Estimates, from a fitted model

For each compound: ML-estimated energy of formation [eV per atom]; ML-estimated volume per atom [Å^3]; ML-estimated Debye temperature [K]
SrCo₂: 0.11 18.01 237
Cu₀.₇₄Fe₀.₂₆O: -1.05 11.01 360
CeNi₀.₇₅Zn₀.₂₅O₂.₉₈₅: -2.73 11.87 415
SbBr5: -0.47 36.6 107
Fe2MoO6: -1.78 10.97 517
LuO: -3.09 13.05 349
NaIn₂: -0.17 26.5 183
Gd₂SiO₅ (gadolinium oxyorthosilicate): -3.66 13.29 408
BaI: -1.75 41.5 134
KHoTiO4: -3.31 13.79 443
Pd₃Fe₀.₇Si₀.₃: -0.28 14.18 302
HfTe₁₃: -0.19 33.6 154
H₂SeF₄: -1.46 12.34 214
GaCl (gallium monochloride): -0.92 25.6 192
Ho₃CrO₆: -3.56 12.80 444
FeW₆O₁₃: -1.97 11.02 429